# Properties predicted by machine learning for real and hypothetical materials (not simulated directly)

## Fm-3m NaCl(100) on Fm-3m SrF2(110)
ML-r2SCAN+rVV10 results
interface dipole Δ: 1.0 eV

## P42/mnm Ti2N(210) on Fm-3m PbSe(110)
ML-r2SCAN+rVV10 results
interface dipole Δ: -0.1 eV

## monoclinic HfTe3(001)/hexagonal BeO(10-10) interface, fit 2
ML-r2SCAN+rVV10 results
interface dipole Δ: -0.2 eV

## trigonal MgCl2(0001)/monoclinic Pb2O3(100) interface
ML-r2SCAN+rVV10 results
interface dipole Δ: -0.1 eV

## cubic SrTiO3(110)/tetragonal Zn3P2(001) interface
ML-r2SCAN+rVV10 results
interface dipole Δ: -0.3 eV

## P4/mbm V3B2(201) on I41/a CaWO4(001)
ML-r2SCAN+rVV10 results
interface dipole Δ: 0.6 eV

## orthorhombic NiGe(101)/hexagonal BeO(0001)A interface
ML-r2SCAN+rVV10 results
interface dipole Δ: 1.0 eV

## P6/mmm TaB2(0001) on I-42d CuGaS2(101)
ML-r2SCAN+rVV10 results
interface dipole Δ: 0.0 eV

## Fd-3m MgAl2O4(111) on R-3 NaBiO3(0001)
ML-r2SCAN+rVV10 results
interface dipole Δ: 0.1 eV

## B2 TbMg(100)/cubic CdTe(110) interface
ML-r2SCAN+rVV10 results
interface dipole Δ: -1.3 eV

## cubic SrS(100)/cubic Ge(110) interface
ML-r2SCAN+rVV10 results
interface dipole Δ: -1.8 eV

## cubic LiCl(100)/rhombohedral RbNdSe2(0001) interface
ML-r2SCAN+rVV10 results
interface dipole Δ: 0.0 eV

## hexagonal HfB2(0001)/tetragonal InGaAs2(112) [zincblende (110)] interface, fit 3
ML-r2SCAN+rVV10 results
interface dipole Δ: 0.5 eV

## cubic Laves phase YPt2(111)/cubic BAs(110) interface
ML-r2SCAN+rVV10 results
interface dipole Δ: -1.1 eV

## L10 MnPt(110)/rhombohedral SrCN2(01-12) interface
ML-r2SCAN+rVV10 results
interface dipole Δ: 2.0 eV

## orthorhombic SrZrO3(101)/half-Heusler YPtSb(110) interface, fit 2
ML-r2SCAN+rVV10 results
interface dipole Δ: -0.9 eV